Estimated by a model fitted to DFT

PdHg(110) [P4/mmm] with a ScPt<sub>3</sub>(111) [Pm-3m] overlayer was studied in ML-predicted r²SCAN+rVV10, where its work of separation equals 2.74 J/m².

Pm-3m CuAu3(111) on I-42m Ag2BaGeS4(001) was studied in ML-predicted r²SCAN+rVV10 (remark: this method failed a lab check: work of separation), where its work of separation equals 0.89 J/m².

Within ML-predicted r²SCAN+rVV10, TiAl<sub>3</sub>(001) [I4/mmm] with a Nb<sub>3</sub>Sn(110) [Pm-3n] overlayer is found to have a work of separation of 3.96 J/m².

Within ML-predicted r²SCAN+rVV10, P63/mmc ZrNi3(0001) on F-43m SiC(111)B (remark: this method failed a lab check: work of separation) is found to have a work of separation of 4.57 J/m².